According to ML-r2SCAN with HSE06 band edges, Sb on Li's site in Li2NiO2 [P-31m] (remark: further charges may be stable) has a (+1/0) CTL above the VBM of 2.95 eV.
According to ML-HSE, a missing oxygen atom in BiVO₄ (bismuth vanadate) [I4₁/amd, tetragonal] (remark: further charges may be stable) has a (+1/0) CTL above the VBM of 3.37 eV.
At the ML-HSE level, barium-site terbium in Ba₂ZnSb₂ [Ibam, orthorhombic] (remark: further charges may be stable; 4f levels left out) shows a (+1/0) CTL above the VBM of 0.77 eV.
At the ML-r2SCAN with HSE06 band edges level, a missing nitrogen atom in YWN₃ [C2/c, monoclinic] (remark: further charges may be stable) shows a (+1/0) CTL above the VBM of 2.63 eV.
At the ML-r2SCAN+rVV10 with HSE06 band edges level, mercury-site samarium in ordered Hg₀.₂₅Cd₀.₇₅S [P4̄3m, cubic] (remark: further charges may be stable; 4f levels left out) shows a (+1/0) CTL above the VBM of 1.65 eV.
According to ML-r2SCAN with HSE06 band edges, oxygen-site fluorine in BaSr₄Au₂O₈ [I4/mmm, tetragonal] (remark: further charges may be stable) has a (+1/0) CTL above the VBM of 1.71 eV.
At the ML-HSE level, interstitial N in Ca6GaN5 [P63/mcm] (remark: further charges may be stable) shows a (+1/0) CTL above the VBM of 1.40 eV.
According to ML-HSE, beryllium-site gallium in Be₂SnGeAs₄ [I4̄, tetragonal] (remark: further charges may be stable) has a (+1/0) CTL above the VBM of 1.19 eV.
At the ML-r2SCAN with HSE06 band edges level, the hydrogen interstitial in AgCoHgSiSe₄ [I4̄, tetragonal] (remark: further charges may be stable) shows a (+1/0) CTL above the VBM of 1.04 eV.
According to ML-DD-RSH-CAM, gallium-site tin in Ga₂Te₃ (gallium(III) telluride) [Cc, monoclinic] (remark: further charges may be stable) has a (+1/0) CTL above the VBM of 0.89 eV.
At the ML-r2SCAN with HSE06 band edges level, a native oxygen interstitial in melilite-type Y₂Be₂SiO₇ (remark: further charges may be stable) shows a (+1/0) CTL above the VBM of 1.13 eV.
At the ML-HSE level, In on Cd's site in Cu2CdGeTe2Se2 [C2] (remark: further charges may be stable) shows a (+1/0) CTL above the VBM of 0.77 eV.